# Properties predicted by machine learning for possibly hypothetical materials

[ML-r2SCAN+rVV10] amorphous Zr63Ti31B6 oxynitride with 16% N (remark: a learned potential made the glass): Young's modulus = 140 GPa
[ML-r2SCAN+rVV10] amorphous Si92Hf8 oxide (remark: a learned potential made the glass): Young's modulus = 69 GPa
[ML-r2SCAN+rVV10] amorphous Si26.2Ca11.1Mg3.7O42.5N16.5 (remark: a learned potential made the glass): Young's modulus = 102 GPa
[ML-DFT-r2SCAN] amorphous Ti59Ca25Mo9W7 (remark: a learned potential made the glass; the modulus is about 15% above a fully relaxed glass's): Young's modulus = 48.5 GPa
[ML-r2SCAN+rVV10] amorphous Bi17.2Al14.7Pb10.1O58 (remark: a learned potential made the glass): Young's modulus = 48.6 GPa
[ML-r2SCAN+rVV10] amorphous GaS4 (remark: a learned potential made the glass): Young's modulus = 17.4 GPa
[ML-r2SCAN+rVV10] amorphous W20Ti6.7O73.3 (remark: a learned potential made the glass): Young's modulus = 44.6 GPa
[ML-r2SCAN+rVV10] amorphous aluminum-carbon-hydrogen (21 at.% Al, 72 at.% C and 7 at.% H, ρ = 3.063 g/cm³) (remark: a learned potential made the glass): Young's modulus = 437 GPa
[ML-r2SCAN+rVV10] amorphous Zn18.1Zr12Ga11.1O58.8 (remark: a learned potential made the glass): Young's modulus = 107 GPa
[ML-r2SCAN+rVV10] amorphous Sb19Ti72H9 at 2.081 g/cm³ (remark: a learned potential made the glass): Young's modulus = 97 GPa
[ML-r2SCAN+rVV10] amorphous P18.7Si7.9Sn3.6O69.8 (remark: a learned potential made the glass): Young's modulus = 58 GPa
[ML-r2SCAN+rVV10] amorphous germanium-arsenic-selenium (10 at.% Ge, 74 at.% As and 16 at.% Se) (remark: a learned potential made the glass): Young's modulus = 28.3 GPa
[ML-r2SCAN+rVV10] amorphous Si14.1Al9Ti9Zn4O63.8 (remark: a learned potential made the glass): Young's modulus = 87 GPa
[ML-r2SCAN+rVV10] amorphous Ti₀.₅₄B₀.₂₇Mg₀.₁₄Ge₀.₀₅O₁.₇₂₅ (remark: a learned potential made the glass): Young's modulus = 98 GPa
[ML-r2SCAN+rVV10] amorphous hafnium-germanium-tellurium-sulfur (18 at.% Hf, 23 at.% Ge, 23 at.% Te and 36 at.% S) (remark: a learned potential made the glass): Young's modulus = 33.4 GPa
[ML-r2SCAN+rVV10] amorphous Zr-doped La2O3 (7 cation % Zr) (remark: a learned potential made the glass): Young's modulus = 79 GPa